Machine-learning estimates (not calculations).

rhombohedral RbLuS₂(0001)/cubic Ir(111) was studied in ML-r²SCAN+rVV10 (remark: this method failed a lab check), where its W_sep equals 0.59 J/m^2.
Within ML-r²SCAN+rVV10, cubic AlP(110)/rhombohedral NaInS₂(101̄4) (remark: this method failed a lab check) is found to have a W_sep of 0.83 J/m^2.